Calculated results with some random noise added

Al2O3 in C2/m, interstitial vanadium diffusion, θ-phase, charge state +3, unpaired electrons: 2; approximate hybrid DFT (HSE06); migration barrier along [0 1 0]: 0.15 eV
diamond cubic Si in Fd-3m, complex formed by a lithium interstitial defect and gold on a lattice site; approximate hybrid DFT (HSE06); (+1/0) thermodynamic transition level above the valence band edge: 0.32 eV